Estimates, from a fitted model

# ML-estimated formation enthalpy [eV/atom]
EuClF, -3.52
Ag₃TlAl₂S₅, -0.70
GaZn₃, -0.06
CsCeF4, -3.94
SrTeRh₂O₇, -1.56
RuPb, 0.19
TaH₄ClO₄, -1.64
Br₂O₅, 0.03